# A fitted model's guesses for known or invented materials (not simulated directly)

β-Co (110) deposited on tetragonal AlInAs2 (112) [zincblende (110)] was studied in ML-r²SCAN+rVV10 (remark: this method failed a lab check), where its work of separation W_sep equals 2.59 J m-2.
Within ML-r²SCAN, Mg2B2Te5 (P21/c, monoclinic) is found to have an optical permittivity ε_opt of 7.25.
Within ML-r²SCAN, ScW (Im-3m, cubic) is found to have a bulk modulus B of 131 GPa.
ScAgCaF6 (P42nm, tetragonal) was studied in ML-r²SCAN, where its average electron effective mass equals 0.69 m0.
amorphous NiCoCuP (atomic ratio Ni:Co:Cu:P = 78:8:7:7) was studied in ML-r²SCAN (remark: a learned potential made the glass), where its material density equals 8.74 g cm⁻³.
NiFeGaCa3Ba (Cm, monoclinic) was studied in ML-r²SCAN, where its predicted E_gap equals 0.00 eV.
the ZrB2–GaN (000-1) interface was studied in ML-r²SCAN with HSE06 band edges (remark: this method failed a lab check), where its n-type Schottky barrier height equals -0.08 eV.
An isolated Pd solute atom in gold was studied in ML-r²SCAN, where its enthalpy of solution from the pure element equals -0.25 eV.
Within ML-RPBE, the (0 0 1) facet of GaMgAgSe3 (Cm, monoclinic) is found to have an energy of hydrogen adsorption with the revised Perdew–Burke–Ernzerhof (RPBE) functional of 1.17 eV.
Within ML-r²SCAN, a neutral O vacancy in Li2O (P63/mmc) (O-rich) is found to have a defect formation energy of 7.03 eV.
Mg dissolved in Co (hcp) at 600 K was studied in ML-r²SCAN, where its grain-boundary segregation free energy ΔG_seg equals -0.46 eV.
an amorphous SiO2/HfO2 gate stack with 50% Y–50% Ti oxide dipole layer was studied in ML-r²SCAN (remark: a learned potential made the glass; this method failed a lab check; the HfO2 is largely crystalline), where its V_th shift equals -0.188 V.
Within ML-r²SCAN+rVV10 with HSE06 band edges, the CoSi2 (110)–1L PtS2 interface (remark: this method failed a lab check) is found to have an n-type Schottky barrier height of 1.10 eV.
Within ML-r²SCAN+rVV10 with HSE06 band edges, the tetragonal SmSF (001)/orthorhombic InPO4 (011) heterojunction (remark: 4f levels left out) is found to have a valence band lineup (SmSF measured from InPO4) of 1.48 eV.
an amorphous SiO2/HfO2 gate stack with 75% La–25% Eu oxide dipole layer was studied in ML-r²SCAN (remark: a learned potential made the glass; this method failed a lab check; the HfO2 is largely crystalline), where its V_th shift equals -0.597 V.
Within ML-r²SCAN, an isolated Nb solute atom in ω-hafnium is found to have an enthalpy of solution from the pure element of 0.62 eV.
A bismuth vacancy in Bi2Te2Se (R-3m, rhombohedral) was studied in ML-r²SCAN+rVV10 with HSE06 band edges (remark: further charges may be stable), where its acceptor ionization energy (0/−1) equals 0.09 eV.
Within ML-r²SCAN, In8AuMg2 (P4/mmm, tetragonal) is found to have an E_form of -0.09 eV per atom.
Within ML-PBEsol, the (01-12) surface of Mg2AlCu3 (R-3m) is found to have a WF of 4.01 eV.
PtBi on AlN(000-1) was studied in ML-r²SCAN, where its energy per unit interface area equals 2.02 J m-2.
amorphous Cu96Hf4 oxide was studied in ML-r²SCAN+rVV10 (remark: a learned potential made the glass), where its material density equals 5.98 g cm⁻³.
the As (01-12)–1L HfS2 interface was studied in ML-r²SCAN+rVV10, where its rigid work of separation equals 0.34 J m-2.
Within ML-r²SCAN+rVV10, amorphous Si22.1La10.3Al3.2O64.4 (remark: a learned potential made the glass) is found to have a formation energy E_f of -3.25 eV per atom.
The (0 1 1) facet of VBa2O4 (P21/c, monoclinic) was studied in ML-r²SCAN, where its E_surf equals 0.63 J m-2.